Rough figures, taken from calculations and perturbed at random

Calculations on interstitial beryllium (Be(i)) diffusion in zinc-blende ZnS (space group F-43m, no. 216) (charge state +2) with approximate HSE06 yield a migration barrier (in all three dimensions) of 1.87 eV.